Estimated by a model fitted to DFT

When a complex of an extra, interstitial Cl atom and a Mn atom at an interstitial site in rhombohedral LaAlO3 (R-3c) is calculated with ML-estimated HSE06 (remark: shallow levels aren't counted), the transition level above valence band (-1/-2) is 5.08 eV.